Surrogate-model predictions

With surrogate HSE06, we obtain for the S_C–V_C complex, q = 0 in SiC in P63mc (4H) a migration barrier of 3.66 eV.
With estimated HSE06, we obtain for Al on Ga's site next to Si on N's site in wurtzite GaN in P63mc an energy gain upon Al_Ga(0) + Si_N(0) → Al_Ga–Si_N(0) of -0.16 eV.
Calculations on Ge on the Zr site beside Cd in place of one Zr atom in monoclinic ZrO2 with ML-estimated HSE06 (remark: shallow levels aren't counted) yield a CBM-referenced depth of ε(+1/0) of 4.65 eV.
With ML-predicted HSE06, we obtain for F on O's site next to interstitial Fe in monoclinic HfO2 (remark: shallow levels aren't counted) a transition level for +1/-1 relative to the VBM of 5.05 eV.
Calculations on Fe on Al's site next to Mg on Al's site in α-Al2O3 with surrogate HSE06 (remark: shallow levels aren't counted) yield a -2/-3 charge-state transition energy above the VBM of 7.99 eV.
With estimated HSE06, we obtain for Hf on the In site next to P at an O site in InGaZnO4 in P2/m (an ordered alloy) a Fermi-level-dependent binding energy at the valence band's top of -1.35 eV.
Calculations on the 1NN complex of the F_i defect with the Si-on-Cd substitution in zinc-blende CdTe with ML-predicted HSE06 yield a binding energy of the complex formed via Si_Cd(+2) + F_i(-1) → Si_Cd–F_i(+1) of 0.81 eV.
With surrogate r2SCAN, we obtain for interstitially diffusing Fe, q = +1 in GeO2 in P42/mnm (rutile) a kinetic barrier to long-range diffusion of 0.38 eV.